Surrogate-model predictions for real and hypothetical materials (not first-principles results).

* RhPtZn4Ge2 (P-6m2): ML-r2SCAN bulk modulus of elasticity 132 GPa
* triclinic RbNi(SO₄)F (P1̄, No. 2): ML-r2SCAN+U bulk modulus of elasticity 43 GPa